A machine-learned model estimated all of the following values to approximate the stated functional; they are not calculations or measurements. Some random noise has been added.

This section concerns the nearest-neighbour configuration of the Li_Si substitutional defect and C on the Si sublattice in SiGe, ordered as zinc blende (the real alloy is random), whose binding energy (neutral pair relative to its separate neutral parts, positive if bound) in estimated HSE06 is 0.32 eV.
Checked the estimated HSE06 neutral-pair binding energy (positive when the pair is more stable than its separate neutral parts) for Zn at a site normally held by Ge immediately neighbouring one La atom in place of a host Si atom in SiGe and got 1.7 eV.
Evaluating the defect-defect binding energy for the Fe-on-Si substitution paired with the S_i defect at nearest-neighbour distance in Si (Fd-3m) (remark: all defects neutral) with estimated HSE06 gives 1.70 eV.
Method: estimated HSE06; property: binding energy (drop in energy from two distant neutral defects to one neutral pair); structure: a single Ag interstitial and interstitial Ni in adjacent positions in the SiGe, ordered as zinc blende (the real alloy is random) lattice; value: 0.9 eV.
The binding energy (drop in energy from two distant neutral defects to one neutral pair) obtained with estimated HSE06 for an extra Cu atom between lattice sites and interstitial Cr side by side in Ge is about 0.8 eV.
The estimated HSE06 prediction for the binding energy (cost of moving the two defects far apart, all species neutral) of one Cr atom in place of a host Ge atom and the H-on-Ge substitution on neighbouring sites in germanium is 1.5 eV.
